A machine-learned model estimated all of the following values to approximate the stated functional; they are not calculations or measurements. Some random noise has been added.

The value we adopt for the surrogate HSE06 complex binding energy (neutral defects, energy released on pairing) of the Fe_i-F_O complex in cubic O3Y2 (Ia-3) is about 0.5 eV.
The surrogate HSE06 result for the association energy (neutral defects, > 0 is attractive) of Hᵢ–Cᵢ in 4H-SiC is 2.70 eV.
The surrogate HSE06 value of the pair binding energy (isolated defects minus complex) for neutral defects for interstitial Ru next to interstitial Ta in zinc-blende ZnS (F-43m) is 2.9 eV.
The surrogate HSE06 prediction for the binding energy (positive if they attract) (between neutral defects) of a complex of an Ag dopant on a Ca site and a P dopant on a F site in cubic CaF2 is 3.16 eV.
Note on Sb on O's site next to interstitial Ag in Cu2O (Pn-3m): E_bind (positive if bound) for neutral pair from neutral constituents with surrogate HSE06 is 2.0 eV.
The binding energy (positive = bound) for neutral defects for interstitial Au next to interstitial Cl in Si2N2O (Cmc21), according to surrogate HSE06, is 2.2 eV.
Within surrogate HSE06, the binding energy (positive if they attract) (between neutral defects) for the N_{O}-Na_{i} complex in C-type scandium sesquioxide comes to 3.8 eV.
For the pair binding energy (energy of the isolated neutral defects minus that of the neutral pair) of one Ni atom adsorbed on the sheet with substitutional Ta on the Mo site as its nearest neighbour in single-layer MoS₂, surrogate HSE06 yields 1.6 eV.
The surrogate HSE06 number for the binding energy Eb (energy released on pairing) for neutral pair from neutral constituents of a Li–S defect pair (Li_i–S_i) in monoclinic HfO2 (P21/c, #14) is 3.34 eV.
Result for the (Bi_Sb + Sᵢ) complex in GaSb, surrogate HSE06 level, pairing energy (positive if bound) for neutral pair from neutral constituents: 0.5 eV.
Here the binding energy (positive if they attract) (between neutral defects) for a complex of a N dopant on a C site and interstitial O (N<sub>C</sub>–O<sub>i</sub>) in 4H-carborundum (P6<sub>3</sub>mc, No. 186) is given by surrogate HSE06 as about 2.9 eV.
Note on N on O's site next to Sn on Al's site in theta-Al2O3 (C2/m): pair binding energy (positive if bound) for neutral pair from neutral constituents with surrogate HSE06 is 4.6 eV.
Note on the complex formed by Mg at the B position and S at the N position (Mg_B–S_N) in c-BN: E_bind for neutral pair from neutral constituents (> 0 is attractive) with surrogate HSE06 is about 4.3 eV.
With exchange and correlation described by surrogate HSE06, the pairing energy (positive means attraction) for neutral defects for ruthenium at the copper position adjacent to palladium in an interstitial position in cuprite Cu2O is 0.80 eV.
The surrogate HSE06 prediction for the binding energy (positive if they attract) (between neutral defects) of Mg on Ga's site next to interstitial S in zinc-blende GaP (F-43m) is 1.4 eV.
